# ML estimates for real and hypothetical materials

KTb2CuSe4 (#63) was studied in ML-r2SCAN meta-GGA, where its static dielectric constant equals 14.9. silver bismuth telluride (#62) was studied in ML-r²SCAN and r²SCAN+rVV10, where its static dielectric constant equals 36.8. Within ML-r²SCAN and r²SCAN+rVV10, CdGaPS (#160) is found to have a static dielectric constant of 10.3. Sr2BMoO6 (#14) was studied in ML-r²SCAN+U and HSE06, where its static dielectric constant equals 19.2.